Estimates for ideal, clean interfaces

- film of cubic La(100) on C15 YPt2(100): estimated r2SCAN+rVV10 work of separation 3 J/m²
- P42/n Nb3Si(100) on I4/mmm In(110): estimated r2SCAN+rVV10 work of separation 2.6 J/m²